Estimated by a model fitted to DFT

{"compound": "HfO2", "system": "Re interstitial, q = +2, monoclinic", "method": "ML-estimated r2SCAN", "kinetic barrier to long-range diffusion [eV]": 3.19}
{"compound": "3C-SiC", "system": "Mg(C) diffusing via V(C) in charge state -1", "method": "surrogate r2SCAN", "migration barrier [eV]": 4.7}